triclinic C<sub>15</sub>H<sub>20</sub>Au<sub>2</sub>SiCr (No. 2) by ML-r2SCAN+rVV10 => estimated band gap 1.98 eV
Sc<sub>5</sub>Si<sub>3</sub>(0001) with an Os(0001) overlayer by ML-r2SCAN+rVV10 (remark: this method failed a lab check) => work of separation 4.24 J/m²
rhombohedral Nb<sub>3</sub>Zn<sub>25</sub>CuNi<sub>2</sub>Rh (No. 166) by ML-r²SCAN => shear modulus 59 GPa
Mn3Fe8O16 (Ama2) by ML-r2SCAN+U => bulk modulus 176 GPa
monoclinic ScTa<sub>3</sub>N<sub>6</sub> (No. 5), vacancy-mediated Ta self-diffusion, ion charge: 2, path: the easiest by ML-HSE06 on a learned potential's paths => migration barrier 2.42 eV
triclinic Ra<sub>6</sub>CePaTe<sub>7</sub>Se<sub>7</sub> (No. 2) by ML-r2SCAN and r2SCAN+rVV10 => static permittivity 13.7
amorphous As11Te49Se40 by ML-r2SCAN with HSE06's shift (remark: a learned potential made the glass; this method failed a lab check) => estimated Tauc gap 0.75 eV
La3Sn7 on GaN(000-1) by ML-r2SCAN with HSE06 band edges (remark: this method failed a lab check) => electron barrier 1.24 eV
(101) orthorhombic Cu<sub>2</sub>Fe<sub>7</sub> surface (No. 69) by ML-r²SCAN => work function 4.13 eV
Zr<sub>0.86</sub>W<sub>0.14</sub>O<sub>2.14</sub> glass by ML-r2SCAN+rVV10 (remark: a learned potential made the glass) => density 5.74 g/cm³
monoclinic RbCaCdCl<sub>5</sub> (No. 15) by ML-r2SCAN+rVV10 => hole mass 5.4 m_e
ZnZrO3 (R-3) by ML-DD-RSH-CAM with spin-orbit coupling => estimated band gap 6.86 eV
interface of KTa<sub>0.75</sub>Nb<sub>0.25</sub>O<sub>3</sub> with BiInO<sub>3</sub>, (001) orientation, at the in-plane lattice constant of SrHfO<sub>3</sub> by an ML model of a dielectric-dependent hybrid+SOC (remark: this method failed a lab check) => electron barrier from the first layer into the second 0.76 eV
(001) tetragonal TiAsTe surface (No. 129) by ML-r²SCAN => work function 4.82 eV
amorphous Ti0.6Sc0.4O1.8 on GaN by ML-r2SCAN with hybrid band edges (remark: a learned potential made the glass; this method failed a lab check) => electron barrier 0.90 eV
FeP<sub>2</sub>(010) with an Al(110) overlayer by ML-r2SCAN+rVV10 with HSE06 band edges (remark: this method failed a lab check) => electron barrier 0.33 eV
tetragonal BaCaS<sub>2</sub> (No. 85), P substituting for S (PS) by ML-r2SCAN with HSE06 band edges (remark: further charges may be stable) => transition level above valence band (0/-1) 1.58 eV
orthorhombic Ca<sub>2</sub>Cu<sub>4</sub>C<sub>5</sub> (No. 69) by ML-r²SCAN => energy of formation -0.01 eV/atom
(11-22) trigonal CaLaPuO<sub>6</sub> surface (No. 163), from the bulk band edges by ML-r²SCAN => ionization energy 6.44 eV
CrSr deposited on SiO<sub>2</sub> by ML-r²SCAN (remark: a learned potential made the glass; this method failed a lab check) => effective work function 2.95 eV
rhombohedral Sc<sub>3</sub>B<sub>4</sub> (No. 166) by ML-r2SCAN+rVV10 => shear modulus 107 GPa
cubic MgZn<sub>7</sub>S<sub>8</sub> (No. 216) by ML-DD-RSH-CAM with spin-orbit coupling => estimated band gap 4.14 eV
triclinic SiTeSe (No. 1) by ML-r2SCAN+rVV10 => mean electron mass 0.55 m_e
tetragonal Hf<sub>5</sub>MoPd<sub>4</sub> (No. 123) by ML-r²SCAN => estimated band gap 0.00 eV
fcc Os, dilute-limit Cu incorporation by ML-r²SCAN => heat of solution from its element 1.15 eV
trigonal Pb<sub>3</sub>Cu<sub>2</sub>FeO<sub>9</sub> (No. 164) by ML-r²SCAN => bulk modulus 162 GPa
(110) cubic Sb<sub>7</sub>AlAs<sub>8</sub> surface (No. 216) by an ML model of the study of adsorption in HSE06 (starting from r2SCAN+rVV10's structures) => adsorption energy of S by HSE06 -0.21 eV
Ir<sub>3</sub>Y deposited on ZrO<sub>2</sub> by ML-r²SCAN (remark: a learned potential made the glass) => unrelaxed work of separation 3.19 J/m²
amorphous Si14Sb9Se77 by ML-r2SCAN+D3 (remark: a learned potential made the glass) => estimated gap without tail states 1.62 eV
Sn in Rh at 450 K by ML-r²SCAN => free energy of segregation to grain boundaries -0.56 eV
YIr/AlAs(001) metal-semiconductor junction by ML-r2SCAN with HSE06 band edges (remark: this method failed a lab check) => electron barrier 0.57 eV
InP/In0.625Ga0.375As0.5Sb0.5 on InP(001) by ML-HSE06+SOC (remark: this method failed a lab check) => hole barrier from the first layer into the second -1.04 eV